Estimated by a model fitted to DFT

formula & system & theory & neutral complex dissociation energy [eV] \\
\hline
monoclinic HfO2 & N atom occupying an O site next to a K atom at an interstitial site & ML-HSE06 & 4.36 \\